crystal	method	remark	formation energy per atom (ΔEf) [eV per atom]
glassy Al15Ge25S60	ML-r²SCAN+D3	a learned potential made the glass	-0.58